Properties predicted by machine learning (not first-principles results):

double perovskite CoLa2O6Pt / ML-r²SCAN+U+rVV10 / predicted volume deformation potential of the minimum direct band gap -1.6 eV